compound; space group; system; theory; remark; result
Hf3Sb2N2; R-3m; -; ML-DFT-r2SCAN; -; estimated band gap E_g 0.00 eV
amorphous Sb22As10Ge2Te66; -; -; ML-r2SCAN+rVV10; a learned potential made the glass; elastic modulus 20.7 GPa
FeI2Br; P1; (001) surface; ML-r2SCAN+rVV10; -; surface formation energy 0.10 J/m²
HfGe4Bi8; Ia-3d; -; ML-PBEsol + SOC; -; electron-phonon resistivity at 300 K 73 μΩ cm
Na2Cd4HgF12 (sodium cadmium mercury fluoride); Pbam; -; ML-DFT-r2SCAN; -; CBM effective mass 0.53 m₀
ZnH6C5O4; Cmcm; -; ML-DFT-r2SCAN; -; mean κ_lat at room temperature with no phonon–isotope scattering (r2SCAN phonon BTE) 1.77 W/m·K
LiGd2HfO2N2; Pmmm; -; ML-DFT-r2SCAN; -; estimated band gap E_g 0.00 eV
arsenic in nickel at 550 K; -; -; ML-DFT-r2SCAN; -; free energy of solute segregation to grain boundaries -0.64 eV
amorphous SiO2–MgO–K2O (54.8 mol% SiO2, 37.6 mol% MgO, 7.5 mol% K2O); -; -; ML-DFT-r2SCAN; a learned potential made the glass; static dielectric constant ε_0 6.47
CaEuPH; R3m; -; ML-r2SCAN+rVV10; -; heat of formation -1.08 eV per atom
RuAl(110)/Al-ended Nb2AlC(0001) (211 MAX type); -; -; ML-r2SCAN+rVV10; this method failed a lab check; separation work 4.16 J/m²
Be13Zn3HgS16 (beryllium zinc mercury sulfide); R3; -; ML-r2SCAN+rVV10; -; shear modulus 53 GPa
Ni2As3 (nickel arsenide); R-3c; (0001) surface; ML-DFT-r2SCAN; -; r²SCAN ΔE_ads(O) 1.16 eV
RbSm2AuSe4 (rubidium samarium gold selenide); Cmcm; -; ML-r2SCAN+rVV10; -; heat of formation -1.70 eV per atom
InAs0.75P0.25/GaSb on InAs(001); -; -; ML-HSE06 + SOC; this method failed a lab check; CBM of GaSb relative to InAs0.75P0.25 0.79 eV
TlTiTaO6; P312; -; ML-DFT-r2SCAN; -; mean κ_lat at room temperature with no phonon–isotope scattering (r2SCAN phonon BTE) 4.1 W/m·K
ordered Cd0.8Zn0.2Se; I-4; Se-on-Cd antisite defect; ML-DFT-HSE06; further charges may be stable; (1+/0) CTL above the VBM 0.45 eV
VRh3/GaAs(110) metal-semiconductor junction; -; -; ML-DFT-r2SCAN; -; interfacial energy σ 0.52 J/m²
LaZn2In2 intermetallic; Fd-3m; -; ML-r2SCAN+rVV10; -; shear modulus 37.2 GPa
HfMoN2 (hafnium molybdenum nitride); Pnma; neutral vacant N site, N-rich chemical potentials; ML-DFT-r2SCAN; -; defect formation energy 2.04 eV
Rh(001) on ZnGa2O4(001) (spinel structure); -; -; ML-r2SCAN+rVV10 with HSE06 band edges; -; n-type SBH 1.39 eV
Ta3Rh gate on a-HfO2; -; -; ML-DFT-r2SCAN; a learned potential made the glass; unrelaxed work of separation 3.20 J/m²
Bi6FePa3O18 (bismuth iron protactinium oxide); P1; -; ML-r2SCAN+U; -; estimated band gap E_g 2.46 eV
film of tetragonal Zr5Te4(110) on hexagonal Hf(0001); -; -; ML-r2SCAN+rVV10; this method failed a lab check; ideal work of separation (W_sep) 2.13 J/m²